Surrogate-model predictions

YIr2 (111) (Fd-3m)/MoTe2 (0001) (P6_3/mmc)
functional: ML-estimated r2SCAN+rVV10
remark: this method failed a lab check: work of separation
interfacial work of separation: 1.65 J/m²

ScB12 (110) (Fm-3m)/CoSi2 (110) (Fm-3m)
functional: ML-estimated r2SCAN+rVV10
interfacial work of separation: 4.02 J/m²

NbGa3 (001) (I4/mmm)/Cu2ZnGeTe4 (001) (I-4)
functional: ML-estimated r2SCAN+rVV10
remark: this method failed a lab check: work of separation
interfacial work of separation: 1.73 J/m²

R-3m RbDyO2(10-14) on I-42d SiO2(110)
functional: ML-estimated r2SCAN+rVV10
interfacial work of separation: 2.11 J/m²

BaTiO3 (100) (P4mm)/MgS (100) (Fm-3m)
functional: ML-estimated r2SCAN+rVV10
interfacial work of separation: 0.86 J/m²

Al(111) on NaTaO3(120) (orthorhombic perovskite structure)
functional: ML-estimated r2SCAN+rVV10
remark: this method failed a lab check: a work of adhesion's change between two substrates
interfacial work of separation: 0.91 J/m²

Pd3Sn (111) (Pm-3m)/OsP2 (001) (Pnnm)
functional: ML-estimated r2SCAN+rVV10
remark: this method failed a lab check: work of separation
interfacial work of separation: 2.78 J/m²

Sr3V2O8 (01-12) (R-3m)/ZrO2 (111) (Fm-3m)
functional: ML-estimated r2SCAN+rVV10
interfacial work of separation: 0.93 J/m²

YPt3 (100) (Pm-3m)/CaSnO3 (010) (Pnma)
functional: ML-estimated r2SCAN+rVV10
remark: this method failed a lab check: work of separation
interfacial work of separation: 3.57 J/m²

SnO2 (101) with a Pb (001) overlayer
functional: ML-estimated r2SCAN+rVV10
remark: this method failed a lab check: a work of adhesion's change between two substrates
interfacial work of separation: 1.02 J/m²

Nb (110) (Im-3m)/K2PdCl4 (100) (P4/mmm)
functional: ML-estimated r2SCAN+rVV10
remark: this method failed a lab check: work of separation
interfacial work of separation: 1.91 J/m²

CdTe (111)B (F-43m)/K2S (111) (Fm-3m)
functional: ML-estimated r2SCAN+rVV10
interfacial work of separation: 0.67 J/m²